1. BaTiTeO6 in P312: ML-DFT-r2SCAN linear birefringence 0.235
2. NaCu3O2 in Ibam: ML-DFT-r2SCAN linear birefringence 0.234
3. NiPClO5 in Pmn21: ML-DFT-HSE06 linear birefringence 0.090
4. CaMg2WN4 in Pmn21: ML-DFT-HSE06 linear birefringence 0.051
5. samarium sesquioxide in R-3: ML-r2SCAN and r2SCAN+rVV10 linear birefringence 0.027
6. Ga3V2O9 in C2/c: ML-r2SCAN+U and HSE06 linear birefringence 0.113
7. Na4TiSe4 in P-421c: ML-DFT-HSE06 linear birefringence 0.016
8. BaTi2(P2O7)2 in P2/c: ML-DFT-HSE06 linear birefringence 0.040
9. BGaAsP in R3m: ML-r2SCAN and r2SCAN+rVV10 linear birefringence 0.069
10. KBeH3 in Pm-3m: ML-DFT-r2SCAN linear birefringence 0.000
11. Sn2O(PO4)2 in P213: ML-DFT-r2SCAN linear birefringence 0.001
12. Ca4Ni3V(P2O7)4 in P1: ML-r2SCAN+U and HSE06 linear birefringence 0.037